Machine-learning estimates for materials that may not exist (not simulated directly).

Mg4O21Si2V4 (space group No. 4)
functional: ML-r²SCAN
bulk modulus: 53 GPa

amorphous La2Zr2O7 on GaSb
functional: ML-r2SCAN with hybrid band edges
remark: a learned potential made the glass; this method failed a lab check
electron barrier: 2.18 eV

Hg0.5625Cd0.4375S/In0.375Al0.125Ga0.5As on GaAs(001)
functional: ML-HSE06+SOC
remark: this method failed a lab check
hole barrier from the first layer into the second: -0.84 eV

Al4CrLiO10Ti (space group No. 15)
functional: ML-r²SCAN
electron effective mass: 7.1 m_e

film of Hf(0001) on B-terminated aluminium diboride-structured TiB2(0001)
functional: ML-r2SCAN+rVV10
remark: this method failed a lab check
work of separation: 6.39 J/m²

a-Sn0.48In0.32Zn0.12Hf0.08Ox
functional: ML-r2SCAN+rVV10
remark: a learned potential made the glass
density: 6.87 g/cm³

Fm-3m Pd(111) on Cm InGa3N4(010) [wurtzite (11-20)]
functional: ML-r2SCAN+rVV10 with HSE06 band edges
remark: this method failed a lab check
electron barrier: 0.75 eV

As4N2O6Ti3Zr (space group No. 156)
functional: ML-r²SCAN
formation energy: -2.03 eV/atom

Hf3Ru in contact with amorphous Al2O3
functional: ML-r²SCAN
remark: a learned potential made the glass; this method failed a lab check
effective work function: 3.68 eV

Ba6La2Mg (space group No. 12), neutral vacant Ba site, barium-rich environment
functional: ML-r²SCAN
formation energy: 0.91 eV

(0001) Ce2S3 surface (space group No. 166)
functional: ML-r2SCAN+rVV10
ionization potential: 5.20 eV

(100) AgGaGeS4 surface (space group No. 82), from the bulk band edges
functional: ML-r²SCAN
ionization potential: 6.95 eV